Properties predicted by machine learning for materials that may not exist (not simulated directly)

Formula & Space group & Case & Method & Solution energy referenced to the solute's elemental chemical potential [eV] \\
\hline
Hf & P6/mmm, #191 & dilute-limit Ti incorporation & ML-r2SCAN & 0.21 \\
Ir & Fm$\bar{3}$m, #225 & dilute-limit La incorporation & ML-r2SCAN & 1.77 \\
fcc Zn & - & dilute-limit Sc incorporation & ML-r2SCAN & -1.04 \\
V & Im-3m & dilute Cu solute & ML-r2SCAN & 0.25 \\
Nb & Im-3m & dilute Rh solute & ML-r2SCAN & -1.41 \\
alpha-Al & - & dilute-limit Zn incorporation & ML-r2SCAN & 0.18 \\
Ga & I4/mmm, #139 & dilute-limit Al incorporation & ML-r2SCAN & 0.26 \\
Ti & P6$_3$/mmc, #194 & dilute-limit Fe incorporation & ML-r2SCAN & 0.63 \\